{"formula": "NiFe2TiO6", "sg": "R3, No. 146", "xc": "ML-r2SCAN+U", "vibrational free energy at 600 K [meV atom⁻¹]": -30}
{"formula": "CaSrGaGeN", "sg": "P21/m, No. 11", "xc": "ML-r2SCAN+rVV10", "vibrational free energy at 600 K [meV atom⁻¹]": -137}
{"formula": "Sb4Te3S3", "sg": "Pmc21, No. 26", "xc": "ML-r2SCAN+rVV10", "vibrational free energy at 600 K [meV atom⁻¹]": -215}
{"formula": "Gd2TiO4Te", "sg": "P-1", "xc": "ML-r2SCAN", "vibrational free energy at 600 K [meV atom⁻¹]": -94}
{"formula": "CeCuCdSnSe4", "sg": "I-4, No. 82", "xc": "ML-r2SCAN+rVV10", "vibrational free energy at 600 K [meV atom⁻¹]": -225}
{"formula": "Hf3Si", "sg": "P42/n, No. 86", "xc": "ML-r2SCAN", "vibrational free energy at 600 K [meV atom⁻¹]": -170}
{"formula": "CaRuIrO6", "sg": "P-31c, No. 163", "xc": "ML-r2SCAN", "vibrational free energy at 600 K [meV atom⁻¹]": -43}
{"formula": "Bi2FeO6", "sg": "P312, No. 149", "xc": "ML-r2SCAN", "vibrational free energy at 600 K [meV atom⁻¹]": -76}
{"formula": "NaPbClF2", "sg": "Cmcm, No. 63", "xc": "ML-r2SCAN", "vibrational free energy at 600 K [meV atom⁻¹]": -166}
{"formula": "Ba3PbF8", "sg": "I4/mmm, No. 139", "xc": "ML-r2SCAN", "vibrational free energy at 600 K [meV atom⁻¹]": -153}
{"formula": "CsClF4", "sg": "Imma, No. 74", "xc": "ML-r2SCAN", "vibrational free energy at 600 K [meV atom⁻¹]": -159}
{"formula": "LuRh2", "sg": "P63/mmc", "xc": "ML-r2SCAN", "vibrational free energy at 600 K [meV atom⁻¹]": -193}
{"formula": "PbMg2O4", "sg": "P21/c", "xc": "ML-r2SCAN", "vibrational free energy at 600 K [meV atom⁻¹]": -47}
{"formula": "Mg11Hg3GeS16", "sg": "R3m", "xc": "ML-r2SCAN+rVV10", "vibrational free energy at 600 K [meV atom⁻¹]": -122}
{"formula": "ZnInAsSe", "sg": "P-4m2, No. 115", "xc": "ML-r2SCAN+rVV10", "vibrational free energy at 600 K [meV atom⁻¹]": -183}
{"formula": "chromium(III) oxide (Cr2O3)", "sg": "P2/c, No. 13", "xc": "ML-r2SCAN+rVV10", "vibrational free energy at 600 K [meV atom⁻¹]": -2}
{"formula": "K3Rb8Sr2BiF18", "sg": "I4/mmm, No. 139", "xc": "ML-r2SCAN", "vibrational free energy at 600 K [meV atom⁻¹]": -176}
{"formula": "CuMgAsO", "sg": "P-3m1", "xc": "ML-r2SCAN", "vibrational free energy at 600 K [meV atom⁻¹]": -109}
{"formula": "manganese difluoride (MnF2)", "sg": "Pa-3, No. 205", "xc": "ML-r2SCAN", "vibrational free energy at 600 K [meV atom⁻¹]": -97}
{"formula": "Zn3GaCoO6", "sg": "R3m, No. 160", "xc": "ML-r2SCAN", "vibrational free energy at 600 K [meV atom⁻¹]": -41}
{"formula": "Ag2GaInS4", "sg": "I-4, No. 82", "xc": "ML-r2SCAN", "vibrational free energy at 600 K [meV atom⁻¹]": -169}
{"formula": "Ca2UO5", "sg": "C2", "xc": "ML-r2SCAN", "vibrational free energy at 600 K [meV atom⁻¹]": -68}
{"formula": "Sm2HfO5", "sg": "C2/c, No. 15", "xc": "ML-r2SCAN", "vibrational free energy at 600 K [meV atom⁻¹]": -74}
{"formula": "Rb5ReO6", "sg": "C2/m, No. 12", "xc": "ML-r2SCAN", "vibrational free energy at 600 K [meV atom⁻¹]": -135}
{"formula": "Mn2GeS4", "sg": "Pnma", "xc": "ML-r2SCAN", "vibrational free energy at 600 K [meV atom⁻¹]": -130}
{"formula": "TbAsS3", "sg": "P21/m, No. 11", "xc": "ML-r2SCAN+rVV10", "vibrational free energy at 600 K [meV atom⁻¹]": -140}
{"formula": "SmMoO4Cl", "sg": "P21/c, No. 14", "xc": "ML-r2SCAN", "vibrational free energy at 600 K [meV atom⁻¹]": -77}
{"formula": "Zn3Co2Si3", "sg": "P63/mcm, No. 193", "xc": "ML-r2SCAN", "vibrational free energy at 600 K [meV atom⁻¹]": -113}
{"formula": "HoPtMn", "sg": "Pnma, No. 62", "xc": "ML-r2SCAN", "vibrational free energy at 600 K [meV atom⁻¹]": -204}
{"formula": "CaB2O4", "sg": "Cc", "xc": "ML-r2SCAN", "vibrational free energy at 600 K [meV atom⁻¹]": 37}
{"formula": "MgCd7Be8O16", "sg": "I-4, No. 82", "xc": "ML-r2SCAN", "vibrational free energy at 600 K [meV atom⁻¹]": -20}
{"formula": "BCoSn", "sg": "P-62m, No. 189", "xc": "ML-r2SCAN", "vibrational free energy at 600 K [meV atom⁻¹]": -91}